Surrogate-model predictions

crystal & symmetry & system & method & remark & result \\
\hline
wurtzite AlN & - & vacancy–La defect pair (VN–LaAl) & surrogate HSE & - & binding energy (positive if they attract) (La_Al(0) + v_N(+3) → La_Al–v_N(+3)) 2.28 eV \\
tetragonal SnO & - & P–K defect pair (PSn–KSn) & ML-estimated HSE & - & binding energy (positive if they attract) (between neutral defects) 1.31 eV \\
monoclinic HfO2 & P21/c, No. 14 & Na–Zr defect pair (Na_i–Zr_Hf) & surrogate HSE & shallow levels aren't counted & transition level above valence band (+1/0) 5.22 eV \\
InGaZnO4 & P2/m & B on Ga's site next to interstitial Co, an ordered alloy & ML-estimated HSE & shallow levels aren't counted & transition level above valence band (+3/+2) 0.59 eV \\